ML-DFT (r2SCAN) gives MgTiCoNi [F-43m] a transverse sound speed of 3.62 km/s. ML-r2SCAN shifted to the HSE06 gap predicts that BaLaBS4 [P2_1/m] has a Abbe number of 16.9. ML-DFT (r2SCAN) gives V12IrCr3 [Pmmm] an interband ε2 (1.25 eV) of 37.5. ML-r2SCAN+U predicts that BiCu4Al7O16 [R3m] has a Debye temperature of 639 K. ML-DFT (r2SCAN) predicts that Ca4Au3Zn [Pmm2] has a colour CIELAB (L*) of 80.6. ML-r2SCAN+SOC gives Li16HfHg8Pd7O32 [P-3] a conduction spin splitting of 0.0 meV. ML-r2SCAN+rVV10 gives SrBa5Te6 [C2/m] a widest phonon gap of 0 cm-1. ML-DFT (r2SCAN) predicts that Cu2NiW2AuO10 [P-1] (evaluated at temperature T = 300 K) has an isochoric heat capacity of 2.64 MJ/(m³ K). ML-r2SCAN+rVV10 predicts that Sn6PO3S2 [C2/m] has a colour CIELAB (L*) of 70.7. ML-DFT (r2SCAN) gives ScTiRh6 [Pmm2] a Young's modulus of 249 GPa. ML-r2SCAN+U predicts that MnMoSiO6 [Cc] has a magnetisation of 0.031 T. ML-DFT (r2SCAN) gives Al2Ga3B3O12 [Pna21] a highest polar longitudinal frequency of 1349 cm-1. ML-r2SCAN+rVV10 gives Ti2TeO6 [C2/m] a mean sound speed of 3.88 km/s. ML-DFT (r2SCAN) gives LaSc2Se4 [Cmcm] a resistivity times mean free path of 37.1 ×10⁻¹⁶ Ω m². ML-DFT (r2SCAN) predicts that Ta2ZrPd2 [P4/mbm] has an absorption of a small sphere in water (400 to 700 nm) of 14.0 μm²/μm³. ML-HSE06+SOC predicts that the AlxGa1−xSb (x = 0.9375)/In0.875Ga0.125As0.8125Sb0.1875 heterojunction, strained to GaSb (001) has a predicted first layer's gap of 1.44 eV.